Estimates, from a fitted model

Columns: ML-estimated Debye temperature [K]; ML-estimated total thermal conductivity [W/(m K)]; ML-estimated thermal expansion coefficient α [10⁻⁶/K]; ML-estimated melting point [K]
NbSeO 259, 4.5, 9.1, 1600
Na3 Se4 V1 173, 0.8, 31.5, 910
Ca<sub>0.95</sub>Ce<sub>0.05</sub> 224, 68, 21.5, 980
Mg9 Re22 Rh2 301, 21, 7.8, 2100
Fe<sub>0.62</sub>Ni<sub>0.38</sub> 370, 69, 11.9, 1500
LaNiCN 390, 11, 10.6, 1700
Nb3 O9 Pb2 334, 1.7, 7.8, 1500
Zr<sub>0.52</sub>Nb<sub>0.48</sub> 191, 18, 7.6, 1900